Machine-learning estimates, not calculations

When the tetragonal ZrSiSe(001)/orthorhombic TiSi(210) interface is calculated with estimated r2SCAN+rVV10, the work per unit area to separate the interface into two free surfaces is 0.9 J m-2.